crystal  symmetry  case  theory  remark  result
amorphous La59Nb32Au9 oxide  -  -  ML-r2SCAN+rVV10  a learned potential made the glass  Young's modulus 77 GPa
LiSr₂MnH₆  Fm-3m  -  ML-HSE06  -  estimated band gap 3.1 eV
KNbO₃/CaZrO₃ heterojunction, pseudomorphic on Ba₀.₅Sr₀.₅HfO₃(001)  -  -  an ML model of a dielectric-dependent hybrid+SOC  this method failed a lab check  hole barrier from the first layer into the second 0.7 eV
Ti  P6₃/mmc  silver dissolved at low concentration  ML-r2SCAN  -  heat of solution from its element 0.4 eV
BaPtBi₃  Pmn2₁  -  ML-r2SCAN  -  plasma energy in r2SCAN 3.2 eV
La₃TlC  Pm-3m  -  ML-r2SCAN  -  estimated band gap 0.0 eV
In(101) on SnO2(100) (rutile structure)  -  -  ML-r2SCAN+rVV10 with HSE06 band edges  -  electron barrier -0.7 eV
Pd2Se3  R-3m  Pd and Se on each other's sites, charge: 0  ML-r2SCAN+rVV10  -  energy to exchange two nearby atoms 1.9 eV